Estimates for ideal, clean interfaces

With ML-predicted r2SCAN+rVV10, we obtain for Fm-3m ThN(111) on Fm-3m Al(111) a work of separation W_sep of 2.98 J/m².

Calculations on cubic SrTl(111) on an orthorhombic Cs2P3(001) substrate with ML-predicted r2SCAN+rVV10 (remark: this method failed a lab check: work of separation) yield a work of separation W_sep of 0.27 J/m².